Estimates from a network trained on simulations for real and hypothetical materials (not simulated directly):

Calculations on Ge/Si0.46875Ge0.53125 on MgS0.5Se0.5(110) with ML-HSE06 with spin–orbit coupling (remark: this method failed a lab check) yield an electron barrier from the first layer into the second of -0.03 eV.
With ML-r²SCAN+rVV10, we obtain for a dilute Sn impurity in Bi (bismuth) [No. 166] a heat of solution from its element of 0.24 eV.
With ML-r²SCAN+rVV10 with HSE06 band edges, we obtain for TiO2(101) [P42/mnm] covered by SrO(100) [Fm-3m] a valence offset (film less substrate) of 1.24 eV.
With ML-r²SCAN+rVV10, we obtain for Im-3m Nb(110) on F-43m ZnS(111)B, fit 3 (remark: this method failed a lab check) a work of separation of 2.78 J/m².
Calculations on a film of ScB2(10-11) [P6/mmm] on Ag2O3(010) [Fdd2], fit 2 with ML-r²SCAN+rVV10 with HSE06 band edges (remark: this method failed a lab check) yield an electron barrier of 0.32 eV.
Calculations on BiSnTi [No. 70] with ML-r2SCAN yield a plasma frequency of 3.03 eV.
With ML-r2SCAN, we obtain for a neutral V_Te center in ordered CoSe0.5Te0.5 [No. 221] (Te-rich) a formation energy of 1.86 eV.
Calculations on a Te_Sb center in Sb2TeS2 [No. 14] with ML-DD-RSH-CAM (remark: further charges may be stable) yield a transition level above valence band (+1/0) of 1.07 eV.
Calculations on Al3Sc(111) on CaCO3(10−14) (calcite structure) with ML-r²SCAN+rVV10 with HSE06 band edges yield an electron barrier of 2.92 eV.
Calculations on the Y impurity in Cu at T = 900 K with ML-r2SCAN yield a free energy of segregation to grain boundaries of -1.40 eV.
Calculations on MgTiO3(0001) [R-3] covered by LiBr(110) [Fm-3m] with ML-r²SCAN+rVV10 with HSE06 band edges yield a valence offset (film less substrate) of 1.27 eV.
Calculations on a-Nb2O5-SiO2-Bi2O3 (molar ratio 59.3:37.4:3.3) with ML-r²SCAN+rVV10 (remark: a learned potential made the glass) yield a Young's modulus of 61 GPa.
Calculations on Co2FeTa [Imm2] with ML-r2SCAN yield a formation energy of -0.07 eV per atom.
Calculations on amorphous Sb70Zr30 oxide with ML-r2SCAN (remark: a learned potential made the glass) yield a static dielectric constant of 16.1.
Calculations on the polar orthorhombic hafnia-structured ZrO2(210)/Y(0001) interface with ML-r²SCAN+rVV10 with HSE06 band edges yield an electron barrier of 0.92 eV.
Calculations on interstitial O in Y2(CO3)3 [I213] with ML-HSE06 (remark: further charges may be stable) yield a transition level above valence band (+1/0) of 1.87 eV.
Calculations on bilayer FeAsSe3 with ML-r²SCAN+rVV10 (remark: this method failed a lab check) yield a work of separation of 0.306 J/m².
Calculations on Hg3H2As2O8 [No. 15] with ML-r²SCAN+rVV10 yield a shear modulus of 17.2 GPa.
Calculations on InSb(110) [F-43m] deposited on Ag(111) [Fm-3m], fit 2 with ML-r²SCAN+rVV10 (remark: this method failed a lab check) yield a work of separation of 1.25 J/m².
With ML-r2SCAN, we obtain for Pd8Au2Hg [C2/m] a bulk modulus of 168 GPa.
Calculations on Ni17O18 [P-1] with ML-HSE06 yield an estimated band gap of 1.76 eV.
Calculations on the junction between Zn0.6875Cd0.3125Se and Ge on InP(001) with ML-HSE06 with spin–orbit coupling (remark: this method failed a lab check) yield a hole barrier from the first layer into the second of -1.44 eV.
Calculations on a Mo2B/Si(100) Schottky junction, with interfacial Ga with ML-r²SCAN with HSE06 band edges (remark: this method failed a lab check) yield an electron barrier of 0.52 eV.
With ML-r2SCAN, we obtain for the (103) surface of Tb3Be4Co6Si7 [I4/mmm] an adsorption energy of F by r2SCAN of -2.24 eV.